Ti2N2S (P6_3/mmc) / ML-r2SCAN / polaron-renormalized hole effective mass: 0.42 mₑ
Ca3BN3 (P4/mmm) / ML-r2SCAN / polaron-renormalized hole effective mass: 1.96 mₑ
Zn10Te8Pb3S12O20 (C2/m) / ML-r2SCAN / polaron-renormalized hole effective mass: 5.1 mₑ
Ca3MnO4 (Pmmm) / ML-r2SCAN / polaron-renormalized hole effective mass: 7.9 mₑ
YWSbO6 (P42nm) / ML-r2SCAN / polaron-renormalized hole effective mass: 6.8 mₑ
stannite copper cadmium germanium sulfide / ML-r2SCAN / polaron-renormalized hole effective mass: 0.71 mₑ
La2Ti2O5S2 (I4/mmm) / ML-r2SCAN / polaron-renormalized hole effective mass: 1.76 mₑ
Zr2Co2GaSb (I-42d) / ML-r2SCAN / polaron-renormalized hole effective mass: 1.55 mₑ
ScGeSbO6 (P4_2nm) / ML-r2SCAN / polaron-renormalized hole effective mass: 2.82 mₑ
Mg3PdO2(InO3)2 (C2/m) / ML-r2SCAN / polaron-renormalized hole effective mass: 4.9 mₑ
RbScCdTe3 (Cmcm) / ML-r2SCAN+rVV10 and r2SCAN / polaron-renormalized hole effective mass: 0.53 mₑ
Rb3Cu3Te8I4 (I-4) / ML-r2SCAN+rVV10 and r2SCAN / polaron-renormalized hole effective mass: 1.94 mₑ
Fr4Ge2Te11Se2 (P2_1) / ML-r2SCAN+rVV10 and r2SCAN / polaron-renormalized hole effective mass: 1.26 mₑ
SrCa2O3 (P-3m1) / ML-r2SCAN+rVV10 and r2SCAN / polaron-renormalized hole effective mass: 3.62 mₑ
BeZnS2 (Pmc2_1) / ML-r2SCAN / polaron-renormalized hole effective mass: 0.92 mₑ
Ag2HgGeTe2Se2 (R3) / ML-r2SCAN+rVV10 and r2SCAN / polaron-renormalized hole effective mass: 0.49 mₑ
LaRhTiO5 (C2/c) / ML-r2SCAN / polaron-renormalized hole effective mass: 4.3 mₑ
Mn2CrTeS2 (Ibam) / ML-r2SCAN / polaron-renormalized hole effective mass: 1.65 mₑ
KNiBrO6 (P312) / ML-r2SCAN / polaron-renormalized hole effective mass: 15.1 mₑ
Sr3Hg5TeS10 (I-4m2) / ML-r2SCAN+rVV10 and r2SCAN / polaron-renormalized hole effective mass: 2.19 mₑ
LiICl6 (C2/m) / ML-r2SCAN+rVV10 and r2SCAN / polaron-renormalized hole effective mass: 4.0 mₑ
CaSiS3 (I4/m) / ML-r2SCAN+rVV10 and r2SCAN / polaron-renormalized hole effective mass: 3.29 mₑ
LaYGe2Se4 (P2/m) / ML-r2SCAN+rVV10 and r2SCAN / polaron-renormalized hole effective mass: 0.301 mₑ
InGeSe3 (P-31m) / ML-r2SCAN+rVV10 and r2SCAN / polaron-renormalized hole effective mass: 1.19 mₑ